Os₄Fe₃Cs₃O₁₆ [#215] / ML-r2SCAN+U / magnetic moment per atom 0.001 μB per atom
Sn₂SrGeTe₄ [#10] / ML-r2SCAN+rVV10 / cell volume per atom 32.3 Å³/atom
LaAgNb2O7 [P4/mmm] / ML-r²SCAN / estimated min. direct gap 1.61 eV
IrCoKS₃ [#11] / ML-r²SCAN / specific heat cv at 298 K 0.351 kJ/(kg K)